Surrogate-model predictions

Q: What does estimated r2SCAN+rVV10 give for an orthorhombic Ag3Sn (100)/bcc Na (110) junction?
A: The work of separation is 1.09 J/m².

Task: estimate the estimated r2SCAN+rVV10 result for a cubic Cu3Au (111)/α-Ti3AlC2 (0001) junction.
Answer: work of separation 4.04 J/m²

Task: estimate the estimated r2SCAN+rVV10 result for the C-ended W2C (110) (ζ-Fe2N structure)–Ce (001) interface (remark: this method has passed no lab check, and failed one on pairs that react).
Answer: work of separation 3.99 J/m²

Task: estimate the estimated r2SCAN+rVV10 result for a FeB-type ZrGe (001)/orthorhombic Ta5B6 (010) junction.
Answer: work of separation 3.12 J/m²

Q: What does estimated r2SCAN+rVV10 give for a hexagonal LaGa2 (10-11)/monoclinic Cu2GeS3 (010) junction (remark: this method failed a lab check: work of separation)?
A: The work of separation is 1.53 J/m².

Q: What does estimated r2SCAN+rVV10 give for a CsCl-type TbZn (100)/tetragonal Hf3Ge2 (110) junction?
A: The work of separation is 3.3 J/m².

Q: What does estimated r2SCAN+rVV10 give for a cubic SrHg (110)/orthorhombic LaCrO3 (100) junction (remark: this method failed a lab check: work of separation)?
A: The work of separation is 1.84 J/m².

Q: What does estimated r2SCAN+rVV10 give for a FeB-type ZrGe (001)/α-SrBr2 (100) junction (remark: this method failed a lab check: work of separation)?
A: The work of separation is 0.65 J/m².

Task: estimate the estimated r2SCAN+rVV10 result for a kagome CoSn (10-10)/tetragonal Ni3P (101) junction.
Answer: work of separation 3.15 J/m²

Q: What does estimated r2SCAN+rVV10 give for Cmcm CrB(010) on P4mm BaTiO3(100) (remark: this method failed a lab check: work of separation)?
A: The work of separation is 4.68 J/m².

Task: estimate the estimated r2SCAN+rVV10 result for the MgTiO3 (10−14) (ilmenite structure)–Ir (001) interface (remark: this method failed a lab check: a work of adhesion's change between two substrates).
Answer: work of separation 1.3 J/m²

Q: What does estimated r2SCAN+rVV10 give for a cubic PbS (100)/orthorhombic InOF (101) junction?
A: The work of separation is 0.53 J/m².

Task: estimate the estimated r2SCAN+rVV10 result for Pnnm RuAs2(010) on Fm-3m MgO(100).
Answer: work of separation 0.47 J/m²

Task: estimate the estimated r2SCAN+rVV10 result for a trigonal Ag2F (01-11)/orthorhombic Pt3Ge2 (001) junction.
Answer: work of separation 1.63 J/m²

Task: estimate the estimated r2SCAN+rVV10 result for a cubic Ni3Ge (110)/ε-Cu15Si4 (110) junction.
Answer: work of separation 4.36 J/m²

Task: estimate the estimated r2SCAN+rVV10 result for a face-centered cubic Ag (111)/orthorhombic AlGaN2 (010) [wurtzite (10-10)] junction (remark: this method failed a lab check: work of separation).
Answer: work of separation 1.45 J/m²

Q: What does estimated r2SCAN+rVV10 give for Fm-3m HoAs(100) on I41md TaP(101)?
A: The work of separation is 1.77 J/m².

Q: What does estimated r2SCAN+rVV10 give for a cubic ScS (100)/palmierite-type Sr3V2O8 (01-12) junction (remark: this method failed a lab check: work of separation)?
A: The work of separation is 1.05 J/m².

Task: estimate the estimated r2SCAN+rVV10 result for an orthorhombic W2C (111)/hexagonal Ti (0001) junction.
Answer: work of separation 5.33 J/m²

Q: What does estimated r2SCAN+rVV10 give for a tetragonal TiGa3 (001)/orthorhombic Y3TaO7 (010) junction (remark: this method failed a lab check: work of separation)?
A: The work of separation is 1.13 J/m².

Q: What does estimated r2SCAN+rVV10 give for P-6m2 ZrTe(10-10) on P63/mmc ZrNi3(0001)?
A: The work of separation is 1.73 J/m².

Q: What does estimated r2SCAN+rVV10 give for Cmce CoGe2(111) on P-3m1 La2O3(0001) (remark: this method failed a lab check: work of separation)?
A: The work of separation is 0.79 J/m².

Task: estimate the estimated r2SCAN+rVV10 result for a tetragonal Mo3B2 (100)/zircon-type ZrSiO4 (110) junction (remark: this method failed a lab check: work of separation).
Answer: work of separation 1.41 J/m²

Task: estimate the estimated r2SCAN+rVV10 result for P63/mmc V2GaC(0001) on R-3c InF3(10-14) (remark: this method failed a lab check: work of separation).
Answer: work of separation 2.81 J/m²